These calculated values have been blurred a little, so none is exact

## MgO (Fm-3m), V_O vacancy beside a fluorine atom occupying an oxygen site
approximate HSE06 results
binding energy (positive if they attract) (F_O(+1) + v_O(0) → F_O–v_O(+1)): 0.02 eV

## monoclinic HfO2, substitutional Ti on the Hf sublattice beside a S atom occupying an O site
approximate HSE06 results
ε(+2/0) above the valence band maximum: 1.49 eV

## 4H-SiC, nearest-neighbor pair of interstitial H and Cl replacing a C atom
approximate HSE06 results
remark: Cl_C–H_i(+4) may not be converged
fixed-charge binding energy for Cl_C(+3) + H_i(+1) → Cl_C–H_i(+4): -1.06 eV

## germanium, Al_i with charge +1
approximate r2SCAN results
rate-limiting migration barrier (in all three dimensions): 1.27 eV

## Si-I, nearest-neighbour configuration of S at a site normally held by Si and S on the Si sublattice
approximate HSE06 results
binding energy associated with S_Si(0) + S_Si(+1) → S_Si–S_Si(+1): 1.99 eV

## tetragonal SrTiO3, Mg at a site normally held by Ti directly beside substitutional Na on the Sr site
approximate HSE06 results
remark: sensitive to the host's soft mode; the perfect host can distort, which the reference lacks
binding energy (positive if they attract) (Mg_Ti(-2) + Na_Sr(-1) → Mg_Ti–Na_Sr(-3)): -0.1 eV

## BN (P63/mmc), Br migration by the interstitial mechanism, hexagonal, charge +1
approximate r2SCAN results
migration barrier (within the (0 0 1) plane): 0.13 eV

## α-Al2O3, vacant O site with substitutional Y on the Al site as its nearest neighbour
approximate HSE06 results
location of ε(+1/0) above the valence band edge: 4.58 eV

## anatase TiO2, first-neighbour pair formed by the Al_Ti substitutional defect and N on the O sublattice
approximate HSE06 results
transition level above valence band (+4/+1): 2.36 eV

## Y2O3, interstitial Na with charge +1, bixbyite
approximate r2SCAN results
migration enthalpy (in all three dimensions): 0.95 eV

## C (Fd-3m), O on C's site next to O on C's site
approximate HSE06 results
stabilization energy of the pair in O_C(-1) + O_C(0) → O_C–O_C(-1): 4.74 eV

## wurtzite AlN, Ti on Al's site next to Y on Al's site
approximate HSE06 results
thermodynamic charge transition level (+1/0) from the valence band: 4.29 eV

## HfZrO4 (Pc), La on Hf's site next to Mg on Hf's site, an ordered alloy
approximate HSE06 results
remark: the host may rearrange around La_Hf–Mg_Hf(+1); the host may rearrange around Mg_Hf(+1); a lower state of Mg_Hf(+1) may be missing
binding energy (positive if they attract) (La_Hf(0) + Mg_Hf(+1) → La_Hf–Mg_Hf(+1)): 1.29 eV

## CdTe (F-43m), migration of interstitial phosphorus, zinc-blende, charge -1
approximate r2SCAN results
remark: In r2SCAN, at the highest saddle, a mostly filled level lies 0.28 eV above the host's conduction edge, so with that method's gap the defect may not hold this charge there
rate-limiting migration barrier (in all three dimensions): 0.65 eV

## bixbyite In2O3, Ga replacing an In atom
approximate HSE06 results
(+1/0) level measured from the valence band maximum: 0.15 eV

## β-Ga2O3, one N atom in place of a host O atom immediately neighbouring the Zn-on-Ga substitution
approximate HSE06 results
remark: the host may rearrange around N_O–Zn_Ga(+4)
(+4/+3) level measured from the valence band maximum: 1.08 eV

## alpha-quartz SiO2, Al on Si's site next to C on O's site
approximate HSE06 results
remark: Al_Si–C_O(-1) is lower with its parts further apart; Al_Si–C_O(-3) has rearranged away from the named sites; Al_Si–C_O(-3) may not be converged
location of ε(-1/-3) above the valence band edge: 6.16 eV

## GaAs (F-43m), silicon hopping via vacancies, zinc-blende, on Ga's site, paired with a vacancy of Ga, charge -2
approximate HSE06 results
migration barrier (in all three dimensions): 2.88 eV

## crystalline InGaZnO4, with Ga and Zn ordered in rows, nearest-neighbor pair of N in place of one O atom and a Ga atom occupying a Zn site
approximate HSE06 results
remark: Ga_Zn–N_O(+4) may not be converged; the host may rearrange around N_O(+3); N_O(+3) may not be converged
defect-pair binding energy for Ga_Zn(+1) + N_O(+3) → Ga_Zn–N_O(+4): -1.42 eV

## HfSiO4 (I41/amd), complex of the H interstitial and an interstitial H atom at nearest-neighbour separation
approximate HSE06 results
binding energy of the -2 complex: -0.15 eV